## monoclinic cesium strontium dysprosium selenide (CsSrDySe3) (space group P2_1/c), phosphorus-on-selenium substitution
an ML model of the study of a defect (r2SCAN, against HSE06's band edges, with one trapped carrier's self-interaction removed) results
remark: further charges may be stable
formation energy of the defect with the Fermi level at mid-gap, under growth conditions that favour it: 0.8 eV

## tetragonal thallium indium selenide (TlInSe2) (space group I-42d), tantalum-on-thallium substitution
an ML model of the study of a defect (r2SCAN+rVV10, against HSE06's band edges) results
remark: further charges may be stable
formation energy of the defect with the Fermi level at mid-gap, under growth conditions that favour it: 2.4 eV

## rhombohedral lutetium tungsten oxide (Lu6WO12) (space group R-3), antisite tungsten on the lutetium sublattice, growth conditions giving the lowest defect formation energy
ML-r2SCAN with HSE06 band edges results
remark: further charges may be stable
defect formation energy at mid-gap: -1.5 eV

## monoclinic CuSrSbOSe2 (space group P2_1/m), magnesium-on-copper substitution, growth conditions giving the lowest defect formation energy
ML-r2SCAN with HSE06 band edges results
remark: further charges may be stable
defect formation energy at mid-gap: 1.9 eV